ML-r²SCAN predicts that Sr2Np2N5 (P31m) (at 300 K) has a k_L (no isotope scattering) of 6 W/mK.